Estimates for ideal, clean interfaces

1. P41212 Ti5Si4(001) on Cmcm VB(010): estimated r²SCAN+rVV10 work per unit area to separate the interface into two free surfaces 4.82 J m-2
2. cubic HfN(100) with a rhombohedral Ti2O3(11-20) overlayer: estimated r²SCAN+rVV10 work per unit area to separate the interface into two free surfaces 1.79 J m-2